Rough figures, taken from calculations and perturbed at random

Q: What does approximate r2SCAN give for the Be interstitial carrying total charge +2 in zinc-blende ZnTe?
A: The hopping barrier for long-range diffusion (in all three dimensions) is 0.39 eV.

Q: What does approximate r2SCAN give for In_Ru bound to a nearest-neighbour Ru vacancy in Ru [P63/mmc] (hcp)?
A: The migration barrier (in all three dimensions) is 2.51 eV.

Task: estimate the approximate r2SCAN result for Ga migration by the interstitial mechanism in AlN [P63mc] (wurtzite, charge +1).
Answer: rate-limiting migration barrier (within the (0 0 1) plane) 0.86 eV

Task: estimate the approximate r2SCAN result for interstitial Ta atoms in the 0 charge state in SiC [P63mc] (4H, unpaired electrons: 1).
Answer: migration energy (within the (0 0 1) plane) 2.02 eV

Task: estimate the approximate r2SCAN result for interstitially diffusing Br carrying total charge -1 in hexagonal La2O3.
Answer: migration barrier (within the (0 0 1) plane) 0.41 eV

Task: estimate the approximate r2SCAN result for Au_i, q = +1 in zinc-blende AlAs.
Answer: activation energy for migration (in all three dimensions) 0.07 eV

Q: What does approximate r2SCAN give for interstitial Li, q = +1 in zinc-blende ZnS?
A: The migration barrier (in all three dimensions) is 0.7 eV.

Task: estimate the approximate r2SCAN result for interstitial Pd atoms with charge 0 in HfO2 (monoclinic).
Answer: migration barrier (within the (1 0 0) plane) 2.46 eV

Q: What does approximate r2SCAN give for O in interstitial configuration in fcc Pt?
A: The rate-limiting migration barrier (in all three dimensions) is 1.57 eV.

Task: estimate the approximate HSE06 result for interstitially diffusing Sn in the +2 charge state in InGaAs2 [P-4m2] (ordered zinc-blende) (remark: In r2SCAN a form with the displaced host atom further from the guest, or the host further rearranged, lies up to 0.1 eV below the lowest compact form).
Answer: long-range migration barrier (within the (0 0 1) plane) 1.11 eV

Q: What does approximate r2SCAN give for the 0 state of He in interstitial configuration in monoclinic ZrO2?
A: The hopping barrier for long-range diffusion (within the (1 0 0) plane) is 1.17 eV.

Q: What does approximate HSE06 give for migration of interstitial Ag in Y3Al5O12 [Ia-3d] (garnet, charge +1)?
A: The activation energy for migration (in all three dimensions) is 0.4 eV.